Learned estimates of DFT results for known or invented materials (not simulated directly).

When C13H13I3O2S (P-1) is calculated with ML-r²SCAN+rVV10, the effective hole mass is 5 m_e.
We ran ML-r²SCAN+U on NaLiMn2InGaF12 (P63/mcm) and found that its effective hole mass is 19 m_e.
We ran ML-r2SCAN on FrNaSnF6 (P312) and found that its effective hole mass is 22 m_e.
When BiHg2I2 (P-1) is calculated with ML-r²SCAN+rVV10, the effective hole mass is 0.6 m_e.
We ran ML-r2SCAN on CuMg2WO6 (Pm) and found that its effective hole mass is 7 m_e.
We ran ML-r²SCAN+U on MgNaO2 (R-3m) and found that its effective hole mass is 3.1 m_e.
When KNaMgSnS4 (I-4) is calculated with ML-r²SCAN+rVV10, the effective hole mass is 1.9 m_e.
When Co2Sn3S3 (R-3) is calculated with ML-r2SCAN, the effective hole mass is 0.27 m_e.
We ran ML-r2SCAN on Zr2CoIrSb2 (Pm) and found that its effective hole mass is 1.0 m_e.
When W3MoTe2Se6 (R3m) is calculated with ML-r²SCAN+rVV10, the effective hole mass is 0.9 m_e.
We ran ML-r2SCAN on KGa(SO4)2 (P-3) and found that its effective hole mass is 4 m_e.
When VTc2O9 (Cmc21) is calculated with ML-r²SCAN+rVV10, the effective hole mass is 12 m_e.